Neither calculated nor measured, every value below is a machine-learned model's estimate of what the named method would find. Some random noise has been added.

With the ML-predicted HSE06 functional, the defect-defect binding energy for Ga substituting for Si and Ga at a site normally held by Si in adjacent positions in the SiGe, ordered as zinc blende (the real alloy is random) lattice (remark: all defects neutral) works out to 0.6 eV.
Estimated capture energy (drop in energy on adding one neutral interstitial to the neutral cluster) for Ge containing Ni at an interstitial site attached to a monovacancy with four Ga substituted in its first shell (ML-predicted HSE06): about 2.5 eV.
Modelling silicon containing W at an interstitial site and Hf occupying one Si site as nearest neighbours with ML-predicted HSE06, one finds that the pair dissociation energy (energy needed to split the neutral pair into isolated neutral defects) is about 1.8 eV.
With ML-predicted HSE06, the pair dissociation energy (energy needed to split the neutral pair into isolated neutral defects) for SiGe with a single vanadium interstitial sitting right next to substitutional Na on the Si site is 2.48 eV.
Our ML-predicted HSE06 estimate of the interstitial binding energy (relative to the existing neutral cluster and a distant neutral interstitial, positive if bound) for a single Co interstitial attached to a vacant site bordered by three As in substitutional positions in germanium is about 2.8 eV.
For a system consisting of a dopant-vacancy complex of composition Te2BV in silicon (remark: all defects neutral), the ML-predicted HSE06 total cluster binding energy is 6.7 eV.
In the ML-predicted HSE06 description of a single Ta interstitial added to a vacancy decorated with one Te on adjacent substitutional sites in germanium, the capture energy (drop in energy on adding one neutral interstitial to the neutral cluster) is 2.9 eV.
For the pair stabilization energy (energy saved by combining two neutral defects into a neutral complex) for Co occupying one Ge site as a nearest neighbour of the Fe_i defect in SiGe, ordered as zinc blende (the real alloy is random), the ML-predicted HSE06 value is 1.8 eV.
Question: For the Re_Ge substitutional defect paired with F at an interstitial site at nearest-neighbour distance in Ge (Fd-3m) (remark: all defects neutral), what is the defect-defect binding energy in ML-predicted HSE06? Answer: about 1.5 eV.
ML-predicted HSE06 puts the pairing energy (isolated neutral defects minus neutral pair, positive if bound) for the Co interstitial immediately neighbouring the Zr interstitial in SiGe (F-43m) at 1.16 eV.
For the defect in Si made by adding the Mo interstitial to a dopant-vacancy complex of composition In3V, the attachment energy (one extra neutral interstitial joining a neutral cluster, positive if bound) expected from ML-predicted HSE06 is 1.32 eV.
Density functional theory with ML-predicted HSE06 puts the defect-pair binding energy for SiGe, ordered as zinc blende (the real alloy is random) containing vanadium at an interstitial site and substitutional Ni on the Si site as nearest neighbours (remark: all defects neutral) at 2.1 eV.
With the ML-predicted HSE06 functional, the complex binding energy (sum of the two neutral formation energies minus that of the neutral pair) for a single Sb atom replacing Si and one S atom in an interstitial position in adjacent positions in the silicon lattice works out to 0.2 eV.
